Approximate values from a learned model for real and hypothetical materials.

With ML-r2SCAN+rVV10 shifted to the HSE06 gap, we obtain for K2CeAg2S4 in C2/m, no. 12 a direct absorption at 589 nm of 3 per μm.
With ML-r²SCAN, we obtain for MgSiMoN4 in R3m a Young's modulus of 201 GPa.
Calculations on Pnma Sr2Si(100) on Pnma Sb2Se3(100) with ML-r2SCAN+rVV10 with HSE06 band edges yield a conduction offset (film less substrate) of 0.3 eV.
Calculations on BaThMn12Al2 in C2/m with ML-r²SCAN yield an elastic constant (C33) of 121 GPa.
Calculations on a Si vacancy in BaIrSi3O9 in P-6c2, no. 188 (at the allowed chemical potentials that minimize its formation energy) with ML-r2SCAN with HSE06 band edges (remark: further charges may be stable) yield a formation energy with Fermi level at valence band top (charge +2) of 4.9 eV.
Calculations on LiMg2ZnInO5 in P1, no. 1 with ML-r²SCAN yield a universal anisotropy index of 0.4.
Calculations on PbY2TeO7 in P2_1/c, no. 14 with ML-r²SCAN yield a minimum lattice thermal conductivity of 1.1 W/(m K).
Calculations on CdGa2SiAs4 in I-42m with ML-r2SCAN+rVV10 yield an estimated least direct gap slope with log volume of -6.9 eV.
Calculations on Ga on Zn's site in Cu2ZnGaS4 in I-42m with ML-HSE06 (remark: further charges may be stable) yield a transition level below conduction band (+1/0) of 0.1 eV.
With ML-r2SCAN+rVV10, we obtain for Ir(111) on ZnF2(100) (rutile structure) a spacing of 2.1 Å.
With ML-r²SCAN, we obtain for Y8Al4Zn3Ni4Ir4 in Amm2 a Poisson ratio of 0.35.
With ML-r2SCAN+rVV10, we obtain for Cmce Ga(001) on P4/nmm WO3(001) an interface dipole of -2.1 eV.
Calculations on Zn8ScGa15O32 in R-3m, no. 166 with ML-r2SCANh yield a volume of 10 Å³/atom.
Calculations on Rb2Pt(IO3)6 in R-3, no. 148 (300 K) with ML-r²SCAN yield a frequency below which heat is carried (50%) of 34 cm-1.
Calculations on lanthanum orthovanadate in Imma, no. 74 with ML-r2SCAN+U yield a vibrational free energy (298 K) of 36 meV/atom.
Calculations on VFeNi6Ir2C2 in Imm2 with ML-r²SCAN yield a reflectance (dip in reflectance) of 57 %.